CdGa20P20S in P3
functional: ML-r²SCAN
electron effective mass m*: 0.35 m0